formula  space group  system  theory  remark  result
crystalline Cu3Pd deposited on amorphous zirconia, with 7 interfacial O atoms per nm²  -  -  ML-r2SCAN  a learned potential made the glass; this method failed a lab check  effective gate work function φ_m,eff 5.9 eV
LaGaMoO6  P21/m  (10-3) surface  ML-r2SCAN  -  surface formation energy 0.7 J/m2